Properties predicted by machine learning for real and hypothetical materials:

ML-HSE06 run on IrPtSnSiSb (space group No. 164) finished: estimated band gap E_g = 0.00 eV
ML-HSE06 run on CsH4FeBP2O8(OH) (space group No. 14) finished: estimated band gap E_g = 4.13 eV
ML-HSE06 run on NbNiSi (space group P31m) finished: estimated band gap E_g = 0.00 eV
ML-DD-RSH-CAM with spin-orbit coupling run on Sr2LuAl2AgTe7 (space group No. 186) finished: estimated band gap E_g = 1.73 eV
ML-HSE06 run on Ba3PbO4 (space group No. 8) finished: estimated band gap E_g = 3.23 eV
ML-HSE06 run on Ni2Mn3Nb(AsO4)6 (space group No. 1) finished: estimated band gap E_g = 2.37 eV
ML-HSE06 run on Hf15RuO32 (space group No. 1) finished: estimated band gap E_g = 2.57 eV
ML-HSE06 run on K6SSe2 (space group No. 164) finished: estimated band gap E_g = 2.81 eV
ML-GW (G0W0 from r2SCAN) run on double perovskite Ba2YTaO6 (space group No. 225) finished: estimated band gap E_g = 5.56 eV
ML-HSE06 run on CdPPdPb4O10 (space group No. 163) finished: estimated band gap E_g = 1.03 eV
ML-HSE06 run on LiRbSiS3 (space group P21) finished: estimated band gap E_g = 4.29 eV
ML-HSE06 run on C9H14N2O2S (space group P-1) finished: estimated band gap E_g = 4.48 eV
ML-HSE06 run on Mg6Zn3Hg6Te4Se11 (space group P1) finished: estimated band gap E_g = 1.47 eV
an ML model of an optimally tuned hybrid with spin-orbit coupling run on BaGa2O4 (space group No. 14) finished: estimated band gap E_g = 6.07 eV
ML-HSE06 run on LaAl3C3 (space group No. 186) finished: estimated band gap E_g = 0.57 eV
ML-HSE06 run on Na2Mn2S3 (space group C2/c) finished: estimated band gap E_g = 3.42 eV
ML-GW (G0W0 from HSE06) run on BaPbCr2O5 (space group No. 11) finished: estimated band gap E_g = 3.31 eV
ML-HSE06 run on Ca3Ni2Sc7 (space group I41/amd) finished: estimated band gap E_g = 0.00 eV
ML-HSE06 run on Ge7AsO15F (space group No. 1) finished: estimated band gap E_g = 4.61 eV
ML-HSE06 run on Ba2N2Te (space group C2/c) finished: estimated band gap E_g = 1.24 eV
ML-HSE06 run on Hf7In8Au7F43 (space group No. 5) finished: estimated band gap E_g = 1.77 eV
ML-HSE06 run on LiY(CN2)2 (space group No. 11) finished: estimated band gap E_g = 4.42 eV
ML-HSE06 run on Na5Li10Ce3Sc2As10 (space group Cc) finished: estimated band gap E_g = 1.49 eV
ML-HSE06 run on Mg9Mo2WN12 (space group No. 1) finished: estimated band gap E_g = 3.29 eV
ML-HSE06 run on LaAu3Sc4O12 (space group No. 204) finished: estimated band gap E_g = 3.57 eV
ML-HSE06 run on Ce3Sc3Ge2As4Br6O20 (space group No. 99) finished: estimated band gap E_g = 3.37 eV
ML-HSE06 run on Ga4O3(NO4)2 (space group No. 1) finished: estimated band gap E_g = 4.41 eV
ML-GW (G0W0 from r2SCAN) run on LaCl2·2H2O (space group No. 12) finished: estimated band gap E_g = 8.16 eV
ML-HSE06 run on MoSn15Ge31Si16Pt (space group No. 1) finished: estimated band gap E_g = 0.20 eV
ML-HSE06 run on Mg21GaAs7P7N (space group No. 2) finished: estimated band gap E_g = 1.86 eV
ML-HSE06 run on Ba2Sc2Se5 (space group No. 12) finished: estimated band gap E_g = 1.97 eV
ML-HSE06 run on Ba4GeIr3O12 (space group R-3m) finished: estimated band gap E_g = 0.59 eV